{"compound": "Ni5Tl4", "space_group": "P63/mcm", "method": "ML-r²SCAN+rVV10", "bulk modulus B [GPa]": 98}
{"compound": "intermetallic Y3Ru2Rh", "space_group": "P4/mmm", "method": "ML-r²SCAN", "shear modulus of elasticity [GPa]": 48.0}
{"compound": "amorphous Co39Fe31Mo23Nb7", "method": "ML-r²SCAN", "remark": "a learned potential made the glass", "energy of formation ΔEf [eV per atom]": 0.19}
{"compound": "orthorhombic perovskite BaTiO3 (010)/ZnSiAs2 (101) interface", "method": "ML-r²SCAN+rVV10", "remark": "this method failed a lab check", "interfacial work of separation [J/m2]": 0.72}
{"compound": "MgGeAs2 (001)/InP (111)A heterojunction, lattice match 3", "method": "ML-r²SCAN+rVV10 with HSE06 band edges", "Ev(MgGeAs2) - Ev(InP) [eV]": 0.26}
{"compound": "Ag2GeF6", "space_group": "P-31m", "method": "ML-r²SCAN", "conduction-band effective mass [mₑ]": 0.49}
{"compound": "intermetallic Er4AgAl12", "space_group": "Im-3m", "system": "(310) surface", "method": "ML-RPBE", "adsorption energy of atomic hydrogen at the GGA-RPBE level [eV]": -0.44}
{"compound": "HgCdTe2 (001) [zincblende (100)] covered by Ta2B (001)", "method": "ML-r²SCAN+rVV10 with HSE06 band edges", "remark": "this method failed a lab check", "electron barrier height [eV]": -0.40}